Approximate values: calculated results with some random noise added.

As for Al on Ge's site next to Ga on Ge's site in diamond-cubic Ge (Fd-3m) (remark: Al_Ge–Ga_Ge(0) may not be converged), the binding energy (positive if they attract) (between neutral defects) with approximate DFT-HSE06 comes out at -0.49 eV.
For a system consisting of Si_In–H_i in zinc-blende InP (F-43m, #216), the approximate DFT-HSE06 binding energy (positive if they attract) (between neutral defects) is about 1.31 eV.
When La_Sr–V_O in tetragonal TiSrO3 (remark: sensitive to the host's soft mode; the perfect host can distort, which the reference lacks) is treated with approximate DFT-HSE06, the binding energy (positive if they attract) (between neutral defects) is -0.04 eV.
Approximate DFT-HSE06 binding energy (positive if they attract) (between neutral defects) for N on O's site next to interstitial H in α-Al2O3 (R-3c): 5.58 eV.
The approximate DFT-HSE06 functional places the binding energy (positive if they attract) (between neutral defects) for Cu on Ga's site next to S on As's site in zinc-blende GaAs (F-43m) at about 1.90 eV.
[approximate DFT-HSE06] The binding energy (positive if they attract) (between neutral defects) for V_O–H_i in ZrHfO4 (Pc, #7, chemically ordered alloy) (remark: the atom fills the vacancy) is 3.1 eV.
